Output of a DFT surrogate for real and hypothetical materials (not calculations):

Within ML-r2SCAN+rVV10 with HSE06 band edges, a thallium indium disulfide (0001) [P6$_{3}$/mmc]/potassium telluride (111) [Fm$\bar{3}$m] heterostructure is found to have a valence offset (film less substrate) of 0.4 eV.
P63mc CdSe(0001)B on F-43m GaAs(110) was studied in ML-r2SCAN+rVV10 with HSE06 band edges, where its valence offset (film less substrate) equals -0.8 eV.
Within ML-r2SCAN+rVV10 with HSE06 band edges, a cadmium sulfide (110) [F$\bar{4}$3m]/calcium stannate (001) [Pnma] heterostructure, lattice match 3 is found to have a valence offset (film less substrate) of 1.3 eV.
Pnma YF3(101) on P42/mnm TiO2(100), fit 2 was studied in ML-r2SCAN+rVV10 with HSE06 band edges, where its valence offset (film less substrate) equals -3.0 eV.
Within ML-r2SCAN+rVV10 with HSE06 band edges, a lanthanum oxychloride (001) [P4/nmm]/zinc gallate (100) [Fd$\bar{3}$m] heterostructure, lattice match 2 is found to have a valence offset (film less substrate) of 0.9 eV.
a sodium sulfide (111) [Fm$\bar{3}$m]/rhodium trifluoride (01$\bar{1}$2) [R$\bar{3}$c] heterostructure was studied in ML-r2SCAN+rVV10 with HSE06 band edges, where its valence offset (film less substrate) equals 1.0 eV.
Within ML-r2SCAN+rVV10 with HSE06 band edges, PbS(100)/Ag2BaSnSe4(010), coincidence cell 2 is found to have a valence offset (film less substrate) of 0.1 eV.
a tungsten diselenide (0001) [P6$_{3}$/mmc]/ZnPdF$_{6}$(01$\bar{1}$2) [R$\bar{3}$] heterostructure was studied in ML-r2SCAN+rVV10 with HSE06 band edges, where its valence offset (film less substrate) equals 3.4 eV.